# Surrogate-model predictions (not first-principles results)

crystal & space group & method & refractive index at 589 nm \\
\hline
C$_{16}$H$_{13}$Bi$_3$As$_4$ & P$\bar{1}$, No. 2 & ML-r2SCAN+rVV10 shifted to the HSE06 gap & 2.72 \\
OsCs$_2$F$_6$ & P$\bar{3}$m1, No. 164 & ML-r2SCAN shifted to the HSE06 gap & 1.60 \\
Rb$_2$PbGe$_2$O$_6$ & R$\bar{3}$m, No. 166 & ML-r2SCAN shifted to the HSE06 gap + spin-orbit coupling & 1.85 \\
RuIrSr$_2$NaF$_{13}$ & P$\bar{1}$, No. 2 & ML-r2SCAN shifted to the HSE06 gap & 1.62 \\
PuCa$_2$RbBr$_8$ & P2/m, No. 10 & ML-r2SCAN+rVV10 shifted to the HSE06 gap & 1.71 \\
Ba2ZrCeO6 & Fm-3m & an ML model of an independent-particle absorption spectrum (r2SCAN, shifted to HSE06's gap) & 2.06 \\
SrBa$_5$Te$_6$ & C2/m, No. 12 & ML-r2SCAN+rVV10 shifted to the HSE06 gap & 2.54 \\
BiY$_3$O$_6$ & Pbcm, No. 57 & ML-r2SCAN+U shifted to the HSE06 gap & 2.16 \\
W$_4$Na$_2$O$_{13}$ & C2/m, No. 12 & ML-r2SCAN shifted to the HSE06 gap & 2.22 \\
C$_6$H$_8$Br$_2$F$_3$N$_3$ & Cmcm, No. 63 & ML-r2SCAN+rVV10 shifted to the HSE06 gap & 1.78 \\
W$_2$LaRbO$_8$ & C2/m, No. 12 & an ML model of an independent-particle absorption spectrum (r2SCAN, shifted to HSE06's gap) & 2.05 \\
RhNa$_4$F$_7$ & F$\bar{4}$3m, No. 216 & ML-r2SCAN shifted to the HSE06 gap & 1.45 \\
BiSO$_4$F & C2/m, No. 12 & ML-r2SCAN shifted to the HSE06 gap & 1.81 \\
Ga$_2$HgTe$_2$ & P$\bar{6}$m2, No. 187 & ML-r2SCAN+rVV10 shifted to the HSE06 gap & 3.81 \\
Sc$_2$Cs$_3$I$_9$ & P6$_3$/mmc, No. 194 & ML-r2SCAN+rVV10 shifted to the HSE06 gap & 2.12 \\
CrBeCsSe$_3$ & Cmcm, No. 63 & ML-r2SCAN+rVV10 shifted to the HSE06 gap & 2.89 \\
RuNiSbO$_6$ & P$\bar{3}$1c, No. 163 & ML-r2SCAN+U shifted to the HSE06 gap & 2.89 \\
ScNbV$_2$O$_{12}$Se & Cc, No. 9 & ML-r2SCAN shifted to the HSE06 gap & 2.08 \\
YVF6 & Fm-3m & ML-r2SCAN+U shifted to the HSE06 gap & 1.41 \\
MoBiNbO$_6$ & C2/c, No. 15 & ML-r2SCAN+U shifted to the HSE06 gap & 2.57 \\
Bi$_2$LiNaSe$_4$ & R3m, No. 160 & ML-r2SCAN+rVV10 shifted to the HSE06 gap & 4.04 \\
Ag2Ru3OF12 & R-3m & ML-r2SCAN shifted to the HSE06 gap & 2.71 \\
K$_2$SeBr$_4$ & I4/mmm, No. 139 & ML-r2SCAN+rVV10 shifted to the HSE06 gap & 2.08 \\
Ni₂ScTaO₆ & R3 & ML-r2SCAN+U shifted to the HSE06 gap & 2.15 \\